ML estimates for real and hypothetical materials:

Calculations on WRh3 on an AlN (10-10) substrate with ML-r²SCAN with HSE06 band edges (remark: this method failed a lab check) yield an electron barrier of 3.04 eV.
With ML-r²SCAN with HSE06 band edges, we obtain for LaH2 on Ge(001) (remark: this method failed a lab check) an electron barrier of 0.27 eV.